Crystal, Symmetry, Theory, Surface energy [J/m²]
(0001)-oriented hexagonal Hf₉W₄Se surface, "P6₃/mmc, #194", ML-DFT (r2SCAN), 1.89